Properties predicted by machine learning (not first-principles results)

| Compound | Symmetry | Method | Bulk modulus [GPa] |
|---|---|---|---|
| Li4BaSe7 (lithium barium selenide) | #140 | ML-r²SCAN+rVV10 | 36.5 |
| Sr4Bi2O (strontium bismuth oxide) | #139 | ML-r²SCAN | 41.3 |